{"formula": "In0.1875Al0.8125As/ZnSe heterostructure, strained to GaAs (001)", "xc": "ML-HSE06 with spin–orbit coupling", "remark": "this method failed a lab check", "electron barrier from In0.1875Al0.8125As into ZnSe [eV]": -0.16}
{"formula": "GaSb/In0.1875Al0.3125Ga0.5Sb heterostructure, strained to AlP (001)", "xc": "ML-HSE06 with spin–orbit coupling", "remark": "this method failed a lab check", "electron barrier from GaSb into In0.1875Al0.3125Ga0.5Sb [eV]": -0.17}
{"formula": "In0.625Ga0.375As0.75Sb0.25/AlAs0.5Sb0.5 on InAs(001)", "xc": "ML-HSE06 with spin–orbit coupling", "remark": "this method failed a lab check", "electron barrier from In0.625Ga0.375As0.75Sb0.25 into AlAs0.5Sb0.5 [eV]": 0.92}
{"formula": "In0.125Ga0.875As/Ge heterostructure, strained to AlAs0.625P0.375 (001)", "xc": "ML-HSE06 with spin–orbit coupling", "remark": "this method failed a lab check", "electron barrier from In0.125Ga0.875As into Ge [eV]": 0.16}
{"formula": "Si0.0625Ge0.9375/Al0.75Ga0.25As heterostructure, strained to GaAs (001)", "xc": "ML-HSE06 with spin–orbit coupling", "remark": "this method failed a lab check", "electron barrier from Si0.0625Ge0.9375 into Al0.75Ga0.25As [eV]": 0.12}
{"formula": "In0.1875Ga0.8125N/In0.25Ga0.75N heterostructure, strained to GaN (10−10)", "xc": "ML-HSE06 with spin–orbit coupling", "remark": "this method failed a lab check", "electron barrier from In0.1875Ga0.8125N into In0.25Ga0.75N [eV]": -0.13}
{"formula": "In0.6875Ga0.3125As/InAs0.8125P0.1875 heterostructure, strained to GaSb (001)", "xc": "ML-HSE06 with spin–orbit coupling", "remark": "this method failed a lab check", "electron barrier from In0.6875Ga0.3125As into InAs0.8125P0.1875 [eV]": 0.08}
{"formula": "Zn0.5Cd0.5Te/Cd0.375Mg0.625Se0.8125Te0.1875 heterostructure, strained to GaSb (001)", "xc": "ML-HSE06 with spin–orbit coupling", "remark": "this method failed a lab check", "electron barrier from Zn0.5Cd0.5Te into Cd0.375Mg0.625Se0.8125Te0.1875 [eV]": -0.32}